crystal	symmetry	theory	average electron effective mass [m₀]
Ca2Ti7O16	R-3	ML-r²SCAN	7